# Approximate values from a learned model for materials that may not exist

Er2Si2O7 [Pmma] by ML-r2SCAN+rVV10 -> rigidity modulus 70 GPa
monoclinic CdBeGe4Te3Se3 [Cc] by ML-r2SCAN+rVV10 -> estimated band gap 0.98 eV
triclinic IrZn16Si15N32 [P1] by ML-GW (G₀W₀@r2SCAN) -> estimated band gap 1.96 eV
tetragonal CaCu2GeSe4(001) surface [I-42m] by ML-RPBE -> RPBE-calculated adsorption energy E_ads for CO -0.46 eV